formula  space group  system  method  remark  (+/0) level relative to the valence band maximum [eV]
molybdenum ditelluride (MoTe$_{2}$)  P$\bar{6}$m2  Nb at the Mo position  ML-r2SCAN+rVV10 with HSE06 band edges  further charges may be stable  0.02
Ba1 O4 Sr3  Cmmm  F at the O position  ML-HSE06 hybrid DFT  further charges may be stable  4.20
As1 P1 Sn1 Zn1  I2$_{1}$2$_{1}$2$_{1}$  Fe at the Zn position  ML-r2SCAN with HSE06 band edges  further charges may be stable  0.22
As3 In4 P1  Pmm2  Sn at the In position  ML-r2SCAN+rVV10 with HSE06 band edges  further charges may be stable  0.63
palladium(II) selenide (PdSe)  P4$_{2}$/m  I at the Se position  ML-HSE06 hybrid DFT  further charges may be stable  0.70
double perovskite La$_{2}$ZnPtO$_{6}$  -  In at the Zn position  ML-HSE06 hybrid DFT  further charges may be stable  2.51
Be4 S1 Te3  P$\bar{4}$3m  Li at the Be position  ML-HSE06 hybrid DFT  further charges may be stable  0.01
silicon carbide (SiC)  P3m1  As at the C position  ML-DD-RSH-CAM  further charges may be stable  2.97
Ba2 O8 Sn3  C2/m  La at the Ba position  ML-HSE06 hybrid DFT  further charges may be stable  3.88
lithium niobate-type magnesium metagermanate  -  Ge-site vacancy  ML-r2SCAN with HSE06 band edges  further charges may be stable  1.66
PbZnO2  Cmcm  Pb on Zn's site  ML-r2SCAN with HSE06 band edges  further charges may be stable  0.79
KNa2Bi  Fm-3m  Bi vacancy  ML-r2SCAN with HSE06 band edges  further charges may be stable  0.80
Al2 Mo1 O6  P4$_{2}$/mnm  F at the O position  ML-HSE06 hybrid DFT  further charges may be stable  1.78
strontium nitrate (Sr(NO$_{3}$)$_{2}$)  Pa$\bar{3}$  F at the O position  ML-DD-RSH-CAM  further charges may be stable  3.80
As7 Ba8 Mg4 P1  Cm  Nd at the Ba position  ML-r2SCAN+rVV10 with HSE06 band edges  further charges may be stable; 4f levels left out  1.49
GaSBr  Pnnm  Ge on Ga's site  ML-HSE06 hybrid DFT  further charges may be stable  2.35
CaCuSF  P4/nmm  Mn on Cu's site  ML-HSE06 hybrid DFT  further charges may be stable  2.36
Al1 As1 Se3  C2/m  interstitial Li  ML-r2SCAN+rVV10 with HSE06 band edges  further charges may be stable  1.47
Ca7 F1 Nb1 O17 Re4  P$\bar{1}$  O-site vacancy  ML-HSE06 hybrid DFT  further charges may be stable  0.84
Ba1 In2 O4  P2$_{1}$/c  Ca at the Ba position  ML-HSE06 hybrid DFT  further charges may be stable  0.40
As1 In3 S6  P4$_{1}$2$_{1}$2  antisite S on the As sublattice  ML-r2SCAN with HSE06 band edges  further charges may be stable  0.80
As4 Cd1 Mg1 Sn2  I$\bar{4}$  antisite Sn on the Mg sublattice  ML-HSE06 hybrid DFT  further charges may be stable  0.84
Br3 In1 K1  P$\bar{3}$  interstitial H  ML-r2SCAN+rVV10 with HSE06 band edges  further charges may be stable  2.16
Ag1 Al2 Au1 Te4  I$\bar{4}$2m  interstitial Te  ML-r2SCAN+rVV10 with HSE06 band edges  further charges may be stable  0.34
Mg3WO6  R-3  N on O's site  ML-r2SCAN with HSE06 band edges  further charges may be stable  1.73
Ag1 Cu2 P1 S4  I$\bar{4}$2m  interstitial S  ML-HSE06 hybrid DFT  further charges may be stable  0.40
Sb2Te3  P21/c  F on Te's site  ML-HSE06 hybrid DFT  further charges may be stable  0.52
Ag1 Ge1 P1 S1  R3m  antisite Ge on the Ag sublattice  ML-r2SCAN with HSE06 band edges  further charges may be stable  0.63
Ba1 F2 O5 Te1 W1  P2$_{1}$/c  Cl at the O position  ML-r2SCAN with HSE06 band edges  further charges may be stable  2.98
lutetium oxyhydride (LuHO)  F$\bar{4}$3m  Si at the H position  ML-HSE06 hybrid DFT  further charges may be stable  2.84
H4 Li2 Pt1  I4/mmm  antisite Pt on the Li sublattice  ML-HSE06 hybrid DFT  further charges may be stable  1.84
Ag1 O10 V2 Y3  P1  interstitial Ag  ML-HSE06 hybrid DFT  further charges may be stable  2.52